Output of a DFT surrogate for real and hypothetical materials

| Compound | Method | Valence offset (film less substrate) [eV] |
|---|---|---|
| I4/mmm Ba2SnO4(001) on P-43m Cu3TaSe4(110) | ML-r2SCAN+rVV10 with HSE06 band edges | -1.1 |